Machine-learning estimates, not calculations

estimated HSE06 predicts that a complex of Ca on the Zr site and substitutional Hf on the Zr sublattice in monoclinic ZrO2 in P21/c has a binding energy (attraction positive) for Ca_Zr(0) + Hf_Zr(0) → Ca_Zr–Hf_Zr(0) of 0.02 eV. estimated HSE06 gives substitutional C on the O site immediately neighbouring the N_O substitutional defect in wurtzite ZnO a binding energy, neutral complex from neutral partners of 1.03 eV. estimated HSE06 gives a single Co interstitial adjacent to N on the Ga sublattice in wurtzite GaN in P63mc a binding energy with pair and constituents neutral of 3 eV. ML-estimated HSE06 gives Ag on Si's site next to P on Si's site in c-Si a fixed-charge binding energy (q = 0) of 1.16 eV. ML-estimated HSE06 predicts that the 1NN complex of Ti at a site normally held by Al with the Cu_i defect in α-Al2O3 has a binding energy (positive if they attract) (Ti_Al(-1) + Cu_i(-1) → Ti_Al–Cu_i(-2)) of 0.59 eV. estimated HSE06 predicts that O in place of one N atom beside Nb at a Si site in orthorhombic Si2N2O has a Fermi-level-dependent binding energy at mid-gap of 1.19 eV. ML-predicted HSE06 gives one N atom in place of a host Ge atom and one F atom in an interstitial position side by side in zinc-blende SiGe (an ordered alloy) a binding energy (positive if they attract) (N_Ge(+1) + F_i(-1) → N_Ge–F_i(0)) of 1.33 eV. ML-estimated HSE06 predicts that a complex of Mg on the Sn site and Sb in place of one Sn atom in romarchite (SnO) has a binding energy (positive if they attract) (Fermi level at the valence band's top) of 0.07 eV. ML-predicted HSE06 gives Al on Si's site next to Sn on C's site in 4H-SiC a binding energy for Al_Si(-1) + Sn_C(0) → Al_Si–Sn_C(-1) of -0.12 eV. ML-estimated HSE06 gives Na on the Hf sublattice as a nearest neighbour of a single Y atom replacing Hf in monoclinic HfO2 in P21/c a pair binding energy at total charge 0 of 0.63 eV. surrogate HSE06 predicts that I replacing a N atom beside Ga in place of one Al atom in wurtzite AlN has a binding energy associated with Ga_Al(0) + I_N(0) → Ga_Al–I_N(0) of 0.48 eV. surrogate HSE06 gives the C_Si-Be_i pair in β-Si3N4 a binding energy of the neutral pair of 3.46 eV. ML-estimated HSE06 predicts that a nearest-neighbor pair of a Cr_i interstitial and carbon substituting for silicon in α-quartz SiO2 has a charge-neutral pair binding energy of 1.5 eV. surrogate HSE06 gives Ti on Mg's site next to interstitial Cr in MgO in Fm-3m a stabilization energy of the pair in Ti_Mg(+1) + Cr_i(+1) → Ti_Mg–Cr_i(+2) of 0.02 eV. ML-predicted HSE06 predicts that Mg on Ga's site next to Ta on Ga's site in InGaZnO4 in P2/m (an ordered alloy) has a binding energy of the complex formed via Mg_Ga(-1) + Ta_Ga(+2) → Mg_Ga–Ta_Ga(+1) of 0.87 eV. ML-HSE06 gives As on Zr's site next to interstitial N in Hf0.5Zr0.5O2 in hafnia's polar orthorhombic form, with Hf and Zr in alternate (001) planes an equilibrium binding energy at the host's own trapped hole's level of -0.16 eV.